Values estimated by a neural network for possibly hypothetical materials (not first-principles results)

ML-r²SCAN+rVV10 predicts that Si(111) [Fd-3m] with a ThRh3(100) [Pm-3m] overlayer, fit 2 (remark: this method failed a lab check) has an ideal work of separation of 4.92 J m⁻².
ML-r²SCAN+rVV10 predicts that Ca2GeO4(010) [Pnma] with a MoO2(10-1) [P2_1/c] overlayer (remark: this method failed a lab check) has an ideal work of separation of 1.33 J m⁻².
ML-r²SCAN+rVV10 gives BN(110) [F-43m] with a Ta2C(01-11) [P-3m1] overlayer, fit 2 (remark: this method failed a lab check) an ideal work of separation of 1.93 J m⁻².
ML-r²SCAN+rVV10 gives Fe3Si(110) [Fm-3m] with an YPd3(110) [Pm-3m] overlayer (remark: this method failed a lab check) an ideal work of separation of 3.72 J m⁻².
ML-r²SCAN+rVV10 predicts that Hf(0001) [P6_3/mmc] with a Ca(111) [Fm-3m] overlayer (remark: this method failed a lab check) has an ideal work of separation of 2.04 J m⁻².
ML-r²SCAN+rVV10 predicts that NiSi(111) [Pnma] with a Cu(100) [Fm-3m] overlayer (remark: this method failed a lab check) has an ideal work of separation of 3.32 J m⁻².
ML-r²SCAN+rVV10 predicts that Os(10-10) [P6_3/mmc] with a Bi2Al4O9(100) [Pbam] overlayer (remark: this method failed a lab check) has an ideal work of separation of 1.72 J m⁻².
ML-r²SCAN+rVV10 gives BeTe(110) [F-43m] with a CaPtO3(110) [Cmcm] overlayer (remark: this method failed a lab check) an ideal work of separation of 2.05 J m⁻².
ML-r²SCAN+rVV10 predicts that Fm-3m NbN(100) on I-42d AgGaS2(110), fit 4 (remark: this method failed a lab check) has an ideal work of separation of 1.17 J m⁻².
ML-r²SCAN+rVV10 gives I4/mmm In(110) on R-3c RhF3(0001) (remark: this method failed a lab check) an ideal work of separation of 2.80 J m⁻².
ML-r²SCAN+rVV10 gives LaAlO3(110) [Pm-3m] with a NiSi(111) [Pnma] overlayer (remark: this method failed a lab check) an ideal work of separation of 1.65 J m⁻².
ML-r²SCAN+rVV10 predicts that ZrRh3(110) [Pm-3m] with a MgAg(100) [Pm-3m] overlayer, fit 3 (remark: this method failed a lab check) has an ideal work of separation of 3.42 J m⁻².
ML-r²SCAN+rVV10 predicts that GaAs(111)A [F-43m] with a CaMgC2O6(10-14) [R-3] overlayer, fit 2 (remark: this method failed a lab check) has an ideal work of separation of 0.56 J m⁻².
ML-r²SCAN+rVV10 gives SnO2(100) [P4_2/mnm] with a BaTiO3(100) [P4mm] overlayer (remark: this method failed a lab check) an ideal work of separation of 1.32 J m⁻².
ML-r²SCAN+rVV10 gives Cmcm ZrSi2(010) on Fd-3m ZnRh2O4(110) (remark: this method failed a lab check) an ideal work of separation of 4.38 J m⁻².
ML-r²SCAN+rVV10 predicts that FeSe2(010) [Pnnm] with a B2O3(01-11) [P3_121] overlayer, fit 2 (remark: this method failed a lab check) has an ideal work of separation of 0.31 J m⁻².
ML-r²SCAN+rVV10 predicts that Co(111) [Fm-3m] with a Nb2C(201) [Pnma] overlayer (remark: this method failed a lab check) has an ideal work of separation of 4.07 J m⁻².
ML-r²SCAN+rVV10 predicts that SiO2(01-11) [P3_221] with a KZnF3(110) [Pm-3m] overlayer (remark: this method failed a lab check) has an ideal work of separation of 1.61 J m⁻².
ML-r²SCAN+rVV10 predicts that Pm-3m RuAl(100) on Fd-3m Si(100), fit 3 (remark: this method failed a lab check) has an ideal work of separation of 5.74 J m⁻².
ML-r²SCAN+rVV10 predicts that BN(0001) [P6_3/mmc] with a Mg2Si(111) [Fm-3m] overlayer (remark: this method failed a lab check) has an ideal work of separation of 0.32 J m⁻².
ML-r²SCAN+rVV10 gives Ba2HfS4(001) [I4/mmm] with a Pd(110) [Fm-3m] overlayer (remark: this method failed a lab check) an ideal work of separation of 1.74 J m⁻².
ML-r²SCAN+rVV10 predicts that ZnAs(100) [Pbca] with a LaPd3(110) [Pm-3m] overlayer (remark: this method failed a lab check) has an ideal work of separation of 2.21 J m⁻².
ML-r²SCAN+rVV10 gives LaSe(100) [Fm-3m] with a Ni3P(110) [I-4] overlayer (remark: this method failed a lab check) an ideal work of separation of 1.91 J m⁻².
ML-r²SCAN+rVV10 predicts that TaAs2(20-1) [C2/m] with a Pt(110) [Fm-3m] overlayer (remark: this method failed a lab check) has an ideal work of separation of 3.39 J m⁻².
ML-r²SCAN+rVV10 gives P(010) [Cmce] with a BaSiF6(10-10) [R-3m] overlayer (remark: this method failed a lab check) an ideal work of separation of 0.26 J m⁻².
ML-r²SCAN+rVV10 predicts that F-43m ZnTe(100) on Fm-3m Au(100) (remark: this method failed a lab check) has an ideal work of separation of 1.48 J m⁻².
ML-r²SCAN+rVV10 predicts that Ru2B3(10-12) [P6_3/mmc] with a Fe(110) [Im-3m] overlayer (remark: this method failed a lab check) has an ideal work of separation of 4.82 J m⁻².
ML-r²SCAN+rVV10 gives CuAlO2(01-12) [R-3m] with a LaSF(001) [P4/nmm] overlayer (remark: this method failed a lab check) an ideal work of separation of 0.65 J m⁻².
ML-r²SCAN+rVV10 gives Pnma LaInO3(110) on P4/nmm Ta2Se(001) (remark: this method failed a lab check) an ideal work of separation of 0.50 J m⁻².
ML-r²SCAN+rVV10 predicts that Hf2S(0001) [P6_3/mmc] with a CaTe(100) [Fm-3m] overlayer (remark: this method failed a lab check) has an ideal work of separation of 1.63 J m⁻².
ML-r²SCAN+rVV10 gives Pm-3m KMnF3(100) on P63/mmc MoTe2(0001) (remark: this method failed a lab check) an ideal work of separation of 0.40 J m⁻².
ML-r²SCAN+rVV10 predicts that RbCl(100) [Fm-3m] with a KO(110) [Cmce] overlayer (remark: this method failed a lab check) has an ideal work of separation of 0.32 J m⁻².